{"formula": "Al0.9375Ga0.0625Sb/InAs0.875Sb0.125 on AlSb(001)", "xc": "ML-HSE06 + SOC", "remark": "this method failed a lab check", "electron barrier from the first layer into the second [eV]": -1.5}
{"formula": "junction between ZnS and MgTe (substrate: GaP(001))", "xc": "ML-HSE06 + SOC", "remark": "this method failed a lab check", "electron barrier from the first layer into the second [eV]": -0.1}
{"formula": "junction between In0.5625Al0.125Ga0.3125P and Ga0.1875Al0.8125As (substrate: GaAs(001))", "xc": "ML-HSE06 + SOC", "remark": "this method failed a lab check", "electron barrier from the first layer into the second [eV]": 0.0}
{"formula": "In0.1875Al0.1875Ga0.625As/CdS on GaAs(110)", "xc": "ML-HSE06 + SOC", "remark": "this method failed a lab check", "electron barrier from the first layer into the second [eV]": -0.6}
{"formula": "junction between Ge and Ge0.5Sn0.5 (substrate: Si0.5Ge0.5(001))", "xc": "ML-HSE06 + SOC", "remark": "this method failed a lab check", "electron barrier from the first layer into the second [eV]": -0.3}
{"formula": "junction between Al0.5In0.5P and ZnSe (substrate: GaSb(110))", "xc": "ML-HSE06 + SOC", "remark": "this method failed a lab check", "electron barrier from the first layer into the second [eV]": -0.2}
{"formula": "junction between Al0.0625Ga0.9375As0.5625Sb0.4375 and Al0.875Ga0.125As0.1875Sb0.8125 (substrate: InAs(001))", "xc": "ML-HSE06 + SOC", "remark": "this method failed a lab check", "electron barrier from the first layer into the second [eV]": 0.8}
{"formula": "junction between Sn0.09375Ge0.90625 and Ge0.4375Si0.5625 (substrate: Si0.5Ge0.5(110))", "xc": "ML-HSE06 + SOC", "remark": "this method failed a lab check", "electron barrier from the first layer into the second [eV]": 0.1}